| Compound | Symmetry | Functional | Work function [eV] |
|---|---|---|---|
| Zn2AuY6 (011) | Immm | ML-r2SCAN | 3.3 |